Machine-learning estimates, not calculations

compound	space group	system	theory	remark	result
m-HfO2	-	La on Hf's site next to interstitial K	ML-HSE06	shallow levels aren't counted	ε(+1/0) measured down from the conduction band edge 5.1 eV
diamond cubic Si	-	Mn in an interstitial position neighboring vanadium in an interstitial position	surrogate hybrid DFT (HSE06)	-	binding energy (positive if they attract) (Mn_i(+1) + vanadium_i(+1) → Mn_i–vanadium_i(+2)) 0.64 eV
zinc-blende InP	-	interstitial Be atom [0]	ML-estimated r2SCAN	-	migration enthalpy 0.98 eV
cubic Y2O3	Ia-3	nearest-neighbor pair of tantalum substituting for yttrium and hafnium at an yttrium site	ML-predicted HSE06	-	binding energy (positive if they attract) (Hf_Y(0) + Ta_Y(-1) → Hf_Y–Ta_Y(-1)) 0.54 eV
wurtzite AlN	-	nearest-neighbor pair of a N vacancy and Cl in place of one N atom	ML-estimated HSE06	shallow levels aren't counted	0/-1 thermodynamic level (from VBM) 5.11 eV
bulk 2H-WS2	-	Hf_W-In_W pair	surrogate HSE06	-	binding energy with pair and constituents neutral 0.13 eV
baddeleyite (ZrO2)	-	N on O's site next to interstitial Cl	ML-estimated HSE06	shallow levels aren't counted	(+4/+3) level measured from the valence band maximum 1.44 eV
β-Si3N4	-	Fe at an interstitial site immediately neighbouring Sn occupying one Si site	estimated HSE06	-	stabilization energy of the pair in Sn_Si(-1) + Fe_i(0) → Sn_Si–Fe_i(-1) 1.73 eV
α-Al2O3	R-3c	Hf_Al substitution paired with molybdenum on the aluminum site	estimated HSE06	-	binding energy (positive if they attract) (Hf_Al(+1) + Mo_Al(0) → Hf_Al–Mo_Al(+1)) 0.42 eV
MgO	Fm-3m	Be_i-N_i pair	ML-estimated HSE06	shallow levels aren't counted	depth of the +2/+1 level below the CBM 5 eV
beta-Ga2O3	C2/m	Zr_Ga-Ni_i complex	surrogate HSE06	-	binding energy for all-neutral constituents 0.07 eV
zinc-blende GaAs	F-43m	Si at an As site paired with a Na interstitial	estimated HSE06	-	pair binding energy for a Fermi level at the valence band's top 0.38 eV
wurtzite GaN	-	Cl on N's site next to interstitial N	estimated HSE06	-	binding energy when E_F lies at mid-gap 0.23 eV
low quartz (SiO2)	-	C on O's site next to Nb on Si's site	surrogate HSE06	shallow levels aren't counted	ε(-1/-2) − E_V 7.13 eV
InGaZnO4	P2/m	Si_Ga substitution next to substitutional strontium on the indium sublattice, an ordered alloy	ML-HSE06	-	binding energy (positive if they attract) (Si_Ga(+1) + Sr_In(0) → Si_Ga–Sr_In(+1)) 0.27 eV
4H-SiC	-	Cl_C substitution next to a sulfur atom occupying a carbon site	ML-HSE06	-	binding energy of the complex formed via Cl_C(0) + S_C(0) → Cl_C–S_C(0) 0.72 eV